Surrogate-model predictions

With ML-predicted HSE06, we obtain for a defect pair of Sr incorporated on the Ga sublattice and Y incorporated on the Ga sublattice (Sr_Ga–Y_Ga) in GaN a binding energy of the complex (Sr_Ga (q = +1) + Y_Ga (q = 0) -> (Sr_Ga-Y_Ga) (q = +1), positive if bound) of 0.07 eV.
Calculations on a defect pair of W incorporated on the In sublattice and Li in an interstitial position (W_In–Li_i) in bixbyite In2O3 with estimated HSE06 yield a binding energy of the complex (Fermi level at the host's own trapped hole's level, positive if bound) of -0.97 eV.